Neural-network predictions for known or invented materials.

Task: estimate the ML model of a dielectric-dependent hybrid with spin–orbit coupling result for PbSn0.5Ti0.5O3/LaScO3 on K0.5Ag0.5TaO3(001) (remark: this method failed a lab check).
Answer: electron barrier from the first layer into the second 2.28 eV

Q: What does ML-HSE06 with spin–orbit coupling give for the interface of SiGe (3.125% Ge) with InAlAs (12.5% In), pseudomorphic on Si₀.₇₅Ge₀.₂₅(001) (remark: this method failed a lab check)?
A: The hole barrier from the first layer into the second is 0.02 eV.

Task: estimate the ML-r2SCAN meta-GGA result for SrMgPd in P2₁/c, no. 14.
Answer: plasma frequency 3.24 eV

Task: estimate the ML-r2SCAN+rVV10 result for the (112̄1) facet of Nb₂RhS₆ in P6₃22, no. 182.
Answer: surface energy 0.60 J/m2

Task: estimate the ML-HSE06 with spin–orbit coupling result for the interface of In₀.₄₃₇₅Ga₀.₅₆₂₅As₀.₆₈₇₅P₀.₃₁₂₅ with AlAs, pseudomorphic on GaAs(001) (remark: this method failed a lab check).
Answer: hole barrier from the first layer into the second 0.56 eV

Task: estimate the ML-r2SCAN meta-GGA result for amorphous Ga₀.₅₈Sc₀.₄₂O₁.₂₄₅N₀.₁₇ (remark: a learned potential made the glass).
Answer: formation energy -2.56 eV/atom

Q: What does ML-r2SCAN meta-GGA give for amorphous Si42Nb31Al27 oxynitride with 6% N (remark: a learned potential made the glass)?
A: The static dielectric constant is 8.3.

Q: What does ML-r2SCAN+rVV10 give for CaTaSi₁₂H₁₃O₅F₅ in P1, no. 1?
A: The mean electron mass is 2.9 m_e.

Q: What does ML-r2SCAN+rVV10 give for amorphous In₂₈H₇₂ (ρ = 1.683 g/cm³) (remark: a learned potential made the glass)?
A: The formation energy is 0.05 eV/atom.

Task: estimate the ML-r2SCAN meta-GGA result for the (102) surface of ScPd2Al2 in P4/nmm.
Answer: surface energy 1.44 J/m2

Q: What does ML-r2SCAN+rVV10 give for In₆Ag₂SbAs₃Se₄ in C2, no. 5?
A: The predicted band gap is 0.11 eV.

Q: What does ML-r2SCAN meta-GGA give for the (110) facet of YRh₂Al₂ in Pccn, no. 56?
A: The surface energy is 1.58 J/m2.

Q: What does an ML model of a dielectric-dependent hybrid with spin–orbit coupling give for the interface of β-(Al₀.₃₇₅Ga₀.₆₂₅)₂O₃ with β-(In₀.₁₂₅Ga₀.₈₇₅)₂O₃, pseudomorphic on β-Al₀.₅Lu₀.₅GaO₃(001) (remark: this method failed a lab check)?
A: The electron barrier from the first layer into the second is -0.85 eV.

Q: What does ML-r2SCAN+rVV10 give for amorphous Na₃₅Si₂₃Se₄₂ (remark: a learned potential made the glass)?
A: The Young's modulus is 23.8 GPa.

Task: estimate the ML-r2SCAN+rVV10 result for NiGa2RuO6 in Cmcm.
Answer: predicted band gap 0.47 eV

Task: estimate the ML-r2SCAN+rVV10 result for the (001) facet of Y₂MgTe₄ in C2/m, no. 12 (from the bulk band edges).
Answer: ionization energy 5.42 eV